ML-r²SCAN with hybrid band edges predicts that amorphous Mg0.8Si0.2O1.2 on 4H-SiC (remark: a learned potential made the glass; this method failed a lab check) has an electron barrier of 0.67 eV.
ML-r²SCAN with hybrid band edges predicts that an amorphous Lu₀.₆Ta₀.₄O₁.₉ gate dielectric on Ge (remark: a learned potential made the glass; this method failed a lab check) has an electron barrier of 2.50 eV.
ML-r²SCAN with hybrid band edges gives amorphous Tb0.9Nb0.1O1.6 on 4H-SiC (remark: a learned potential made the glass; this method failed a lab check; 4f levels left out) an electron barrier of -0.13 eV.
ML-r²SCAN with hybrid band edges gives an amorphous Ta₀.₈Zr₀.₂O₂.₄ gate dielectric on WSe₂ monolayer (remark: a learned potential made the glass; this method failed a lab check) an electron barrier of 0.36 eV.
ML-r²SCAN with hybrid band edges gives an amorphous Tb₀.₉Si₀.₁O₁.₅₅ gate dielectric on Ge (remark: a learned potential made the glass; this method failed a lab check; 4f levels left out) an electron barrier of 2.67 eV.
ML-r²SCAN with hybrid band edges gives an amorphous HfₓGe₁₋ₓO₂ (x = 0.7) gate dielectric on InAlAs₂ (remark: a learned potential made the glass; this method failed a lab check) an electron barrier of 1.59 eV.
ML-r²SCAN with hybrid band edges predicts that an amorphous Al₀.₆Ti₀.₄Se₁.₇ gate dielectric on GaN (remark: a learned potential made the glass; this method failed a lab check) has an electron barrier of 0.98 eV.
ML-r²SCAN with hybrid band edges gives an amorphous Ga₀.₈Sr₀.₂O₁.₄ gate dielectric on GaN (remark: a learned potential made the glass; this method failed a lab check) an electron barrier of 0.74 eV.
ML-r²SCAN with hybrid band edges gives an amorphous GeZrO₄ gate dielectric on Ge (remark: a learned potential made the glass; this method failed a lab check) an electron barrier of 2.08 eV.
ML-r²SCAN with hybrid band edges gives an amorphous TiₓHf₁₋ₓO₂ (x = 0.6) gate dielectric on 4H-SiC (remark: a learned potential made the glass; this method failed a lab check) an electron barrier of -0.13 eV.
ML-r²SCAN with hybrid band edges gives an amorphous Al₀.₈Ca₀.₂O₁.₀₂N₀.₂₅ gate dielectric on 4H-SiC (remark: a learned potential made the glass; this method failed a lab check) an electron barrier of 0.60 eV.
ML-r²SCAN with hybrid band edges gives an amorphous Ga₀.₆Y₀.₄O₀.₉₁N₀.₃₉ gate dielectric on 4H-SiC (remark: a learned potential made the glass; this method failed a lab check) an electron barrier of -0.60 eV.